Estimates only: a machine-learned model predicted what each named method would give, and no value below is a calculation or measurement. Some random noise has been added.

The estimated r²SCAN number for the interface segregation energy (referenced to the dopant inside the semiconductor, negative if the best interface site attracts it) of a single P atom replacing Si at the plane of contact between YPt₂ and Si(110) (remark: an idealized interface) is -1.05 eV.
For the binding energy E$_b$ (neutral defects, positive means attraction) for the complex formed by hafnium substituting for silicon and tellurium substituting for oxygen in sinoite (Si$_2$N$_2$O), the estimated HSE value is -0.23 eV.
We report the estimated r2SCAN+rVV10 interfacial work of separation (both surfaces relaxed, impurity retained by the one that binds it more strongly) for Fe(110) in contact with Sn-terminated Zr₂SnC(0001) across an interface containing 0.29 ML of N (remark: this method has passed no lab check, and failed one on pairs that react) as 2.6 J/m².
Method: estimated r²SCAN; property: best-site segregation energy; structure: an extra Zn atom between lattice sites at the boundary between Si(110) and a film of ZrVSi (remark: an idealized interface); value: about -1.8 eV.
Evaluating the total cluster binding energy for a monovacancy with one Ga and three N substituted in its first shell in Ge (remark: all defects neutral) with estimated HSE gives 6.02 eV.
In the case of an overlayer of Pt(001) on Hf-terminated SrHfO₃(010) with B impurities at 6.0e14 cm⁻² at the buried interface (remark: this method failed a lab check: a work of adhesion's change between two substrates), the work of separation from estimated r2SCAN+rVV10 is 2.3 J/m².
Our estimated r²SCAN estimate of the film-substrate work of separation (including relaxation, with the impurity remaining on the surface where it is more stable) for a layer of Ta(110) on a substrate of TiO2-terminated SrTiO₃(001) with F at a coverage of 0.50 ML sandwiched between them (remark: not checked against measurements) is 1.17 J/m².
The E_bind (positive = bound) for neutral defects obtained with estimated HSE for the N_O-Pd_i complex in alpha-quartz silica is 5.08 eV.
Evaluating the binding energy (positive if they attract) (between neutral defects) for Cl on Te's site next to interstitial S in ZnTe (F-43m) with estimated HSE gives about 2.29 eV.
The estimated r2SCAN+rVV10 prediction for the relaxed film-substrate work of separation of the Rh(111)/Si-terminated La₂SiO₅(010) stack with 4.8 atoms of S per square nanometre between the layers (remark: this method failed a lab check: a work of adhesion's change between two substrates) is 0.62 J/m².
The predicted pairwise binding energy for 1L-MoSe₂ containing the Si_Mo substitutional defect and the Ni adatom as nearest neighbours (remark: all defects neutral), using estimated HSE, is about 2.8 eV.
Modelling Ru(0001)/B-terminated VB₂(0001) with Mg at a coverage of 0.56 ML between film and substrate (remark: not checked against measurements) with estimated r²SCAN, one finds that the impurity-modified work of separation is 2.5 J/m².
